# ML estimates for known or invented materials (not simulated directly)

[ML-r2SCAN, quasi-harmonic to first order] orthorhombic MgIn2Nb4O10 in Pnnm: α_V/3 at room temperature (r2SCAN) = 6 ×10⁻⁶ K⁻¹
[ML-r2SCAN+rVV10, quasi-harmonic to first order] monoclinic Na2SiSe3 in C2/m: α_V/3 at room temperature (r2SCAN) = 27 ×10⁻⁶ K⁻¹
[ML-r2SCAN, quasi-harmonic to first order] trigonal RhCoAl in P3m1: α_V/3 at room temperature (r2SCAN) = 10 ×10⁻⁶ K⁻¹
[ML-r2SCAN+rVV10] monoclinic Na2P2S6 in P21/m: average linear thermal expansion coefficient at room temperature = 29 ×10⁻⁶ K⁻¹